# Values estimated by a neural network for possibly hypothetical materials

compound; symmetry; theory; remark; result
amorphous Fe65B32Zr3; -; ML-r²SCAN; a learned potential made the glass; mass density ρm 7.08 g/cm^3
TaTe2 bilayer; -; ML-r²SCAN+rVV10; this method failed a lab check; energy per unit area required to separate the layers 0.413 J/m^2
1L-WSSe (Se side down)/Y(0001); -; ML-r²SCAN+rVV10; -; work of separation without relaxation 1.45 J/m^2
TiB2 on ZnS(001); -; ML-r²SCAN; -; areal energy density of the interface 1.48 J/m^2
NiWO3; R3c; ML-r²SCAN+U; -; estimated band gap Eg 1.02 eV
film of SrZrO3(010) [Pnma] on PrOBr(001) [P4/nmm]; -; ML-r²SCAN+rVV10 with HSE06 band edges; 4f levels left out; valence band offset ΔEv (positive if lower in PrOBr) 1.69 eV
amorphous tantalum aluminum zirconium oxide (Ta0.59Al0.23Zr0.18O2.18); -; ML-r²SCAN+rVV10; a learned potential made the glass; mass density ρm 6.56 g/cm^3
Ga9Mn6TiY2La2; Imm2; ML-r²SCAN; -; estimated band gap Eg 0.00 eV